Neural-network predictions for known or invented materials (not first-principles results):

With ML-r²SCAN+rVV10 with HSE06 band edges, we obtain for Fm-3m ZrN(100) on Ibam Ba2ZnBi2(010) (remark: this method failed a lab check) an electron injection barrier of 0.00 eV. Calculations on Pm-3m TbHg(100) on R-3 CaMgC2O6(21-34) with ML-r²SCAN+rVV10 with HSE06 band edges (remark: this method failed a lab check; 4f levels left out) yield an electron injection barrier of 1.36 eV. With ML-r²SCAN+rVV10 with HSE06 band edges, we obtain for tetragonal MnGa(110)/tetragonal SrWO₄(101) (remark: this method failed a lab check) an electron injection barrier of 1.76 eV. With ML-r²SCAN+rVV10 with HSE06 band edges, we obtain for Fm-3m Al(100) on Ia-3 AgSbF6(100), fit 2 (remark: this method failed a lab check) an electron injection barrier of 0.13 eV. Calculations on trigonal Sb₂Te(0001)/rhombohedral TlBiTe₂(011̄2) with ML-r²SCAN+rVV10 with HSE06 band edges (remark: this method failed a lab check) yield an electron injection barrier of -0.34 eV. With ML-r²SCAN+rVV10 with HSE06 band edges, we obtain for I41md NbAs(001) on Pnma BaCO3(101) (remark: this method failed a lab check) an electron injection barrier of 1.41 eV. With ML-r²SCAN+rVV10 with HSE06 band edges, we obtain for hexagonal SrPd₅(0001)/tetragonal AlGaAs₂(112) [zincblende (110)] (remark: this method failed a lab check) an electron injection barrier of 0.97 eV. Calculations on tetragonal NbAs(001)/orthorhombic K₂PtS₂(001) with ML-r²SCAN+rVV10 with HSE06 band edges (remark: this method failed a lab check) yield an electron injection barrier of 0.74 eV. With ML-r²SCAN+rVV10 with HSE06 band edges, we obtain for cubic Pd₃Sn(111)/Tb₂O₂Se(0001) (P3̄m1) (remark: this method failed a lab check; 4f levels left out) an electron injection barrier of 1.89 eV. With ML-r²SCAN+rVV10 with HSE06 band edges, we obtain for cubic V₃Si(111)/orthorhombic CaCl₂(010) (remark: this method failed a lab check) an electron injection barrier of 2.38 eV. With ML-r²SCAN+rVV10 with HSE06 band edges, we obtain for cubic ScPd₃(100)/rhombohedral Bi₂Te₂Se(0001) (remark: this method failed a lab check) an electron injection barrier of -0.66 eV. With ML-r²SCAN+rVV10 with HSE06 band edges, we obtain for I-4 Ni3P(101) on I-42d AgInS2(103) (remark: this method failed a lab check) an electron injection barrier of 0.38 eV. With ML-r²SCAN+rVV10 with HSE06 band edges, we obtain for Fm-3m Fe3Al(111) on Pnma BaCu2S2(100) (remark: this method failed a lab check) an electron injection barrier of 1.10 eV. With ML-r²SCAN+rVV10 with HSE06 band edges, we obtain for monoclinic TaSe₃(001)/cubic AlAs(110) (remark: this method failed a lab check) an electron injection barrier of 1.06 eV. Calculations on face-centered cubic Rh(100)/cubic K₂Pt(111) with ML-r²SCAN+rVV10 with HSE06 band edges (remark: this method failed a lab check) yield an electron injection barrier of -0.07 eV. With ML-r²SCAN+rVV10 with HSE06 band edges, we obtain for trigonal Ta₂C(011̄1)/ε-GaSe(0001) (remark: this method failed a lab check) an electron injection barrier of 0.63 eV. Calculations on cubic ZrN(100)/β-Zr₂N₂S(0001) with ML-r²SCAN+rVV10 with HSE06 band edges (remark: this method failed a lab check) yield an electron injection barrier of -0.12 eV. Calculations on TaN(101̄0) (P6̄m2)/wurtzite-stannite Cu₂CdSiSe₄(010), lattice match 4 with ML-r²SCAN+rVV10 with HSE06 band edges (remark: this method failed a lab check) yield an electron injection barrier of 1.05 eV. Calculations on fcc Cu(111)/trigonal SiO₂(101̄0) with ML-r²SCAN+rVV10 with HSE06 band edges (remark: this method failed a lab check) yield an electron injection barrier of 3.89 eV. With ML-r²SCAN+rVV10 with HSE06 band edges, we obtain for anti-ThCr2Si2-type La₂BiO₂(101)/half-Heusler ZrCoBi(100) (remark: this method failed a lab check) an electron injection barrier of 0.48 eV. Calculations on rhombohedral Ti₂O₃(112̄0)/monoclinic La₂Si₂O₇(011) with ML-r²SCAN+rVV10 with HSE06 band edges (remark: this method failed a lab check) yield an electron injection barrier of 2.95 eV. With ML-r²SCAN+rVV10 with HSE06 band edges, we obtain for P4/mbm Mo3B2(100) on R-3m MgAl2Se4(0001) (remark: this method failed a lab check) an electron injection barrier of 0.25 eV. Calculations on cubic NiAl(111)/hexagonal AlN(112̄0), lattice match 2 with ML-r²SCAN+rVV10 with HSE06 band edges (remark: this method failed a lab check) yield an electron injection barrier of 2.77 eV. Calculations on hexagonal Zn(0001)/trigonal BaMg₂P₂(0001) with ML-r²SCAN+rVV10 with HSE06 band edges (remark: this method failed a lab check) yield an electron injection barrier of 0.48 eV.